At the ML-DFT (r2SCAN) level, Ag3Ti3S8 (No. 166) shows a bulk modulus of 77 GPa.
According to ML-HSE06+SOC, the In0.1875Al0.1875Ga0.625N/GaN heterojunction (substrate: GaN(0001)) (remark: this method failed a lab check) has a band offset CBM(GaN) − CBM(In0.1875Al0.1875Ga0.625N) of 0.3 eV.
According to ML-DFT (r2SCAN), Zn2Sn (No. 63) has a formation energy from the elements of 0.1 eV per atom.
At the ML-DFT (r2SCAN) level, the La3In/GaN(0001) interface shows an interfacial energy per unit area (γ_int) of -0.3 J m⁻².
At the ML-DFT (r2SCAN) level, TiAl2Mo3N7 (No. 164) shows a predicted energy gap of 0.0 eV.
At the ML-DFT (r2SCAN) level, the (021) TbCoSi2 surface (No. 63) shows a vacuum work function of 3.5 eV.
At the ML-r²SCAN+U level, the (011) YNi2ScO7 surface (No. 74) (from the bulk band edges) shows an ionization potential (IP) of 6.6 eV.
At the ML-DFT (r2SCAN) level, neutral Vac_Ni in BaLa2NiO5 (No. 150) (Ni-rich conditions) shows a formation enthalpy of 2.7 eV.
According to ML-r²SCAN+rVV10, Hg3CdTe2S2 (No. 5) has a modulus of elasticity in shear of 14 GPa.
At the ML-r²SCAN on a learned potential's paths level, lanthanum diffusion via vacancies in La2Zn2In3Ga (No. 63) (path: the easiest) shows a migration energy of 2.3 eV.
At the ML-hybrid DFT (HSE06) level, Cu_i in Cu2CdSnS4 (No. 121) (remark: further charges may be stable) shows a trap level Et − Ev (1+/0) of 1.0 eV.
According to ML-r²SCAN with hybrid band edges, a-Ga2Mg2O5/Ga2AsP (remark: a learned potential made the glass; this method failed a lab check) has a conduction band offset (barrier for electrons) of 0.2 eV.
According to ML-DFT (r2SCAN), the (112) La2Ag3Ga2 surface (No. 63) has a r2SCAN-calculated fluorine adsorption energy ΔE_F of -2.5 eV.
According to an ML model of the study of adsorption in HSE06+D4 (starting from r²SCAN+rVV10's structures), the (010) Ag2CdSnSeS3 surface (No. 8) has a H adsorption energy (HSE06+D4) of 0.5 eV.
According to ML-r²SCAN+rVV10, NaAgBa2Br6 (R3) has a conduction-band effective mass of 0.4 mₑ.
According to ML-r²SCAN+rVV10 with HSE06 band edges, monolayer WSi2N4 on Sn(100) (remark: this method failed a lab check) has an electron Schottky barrier of 1.1 eV.